Calculated results with some random noise added

- monoclinic hafnium dioxide [#14], La_{Hf}-Fᵢ complex: approximate HSE06 (remark: the host may rearrange around La_Hf–F_i(+1); a lower state of La_Hf–F_i(+1) may be missing; the host may rearrange around La_Hf–F_i(0)) transition level ε(+1/0) measured from the VBM 0.73 eV
- 4H-carborundum [#186], complex of S substituting for C and vanadium substituting for Si: approximate HSE06 transition level ε(+1/0) measured from the VBM 2.91 eV
- θ-aluminium oxide, V_{O}-Hᵢ complex: approximate HSE06 (remark: the atom fills the vacancy) transition level ε(+1/-1) measured from the VBM 5.8 eV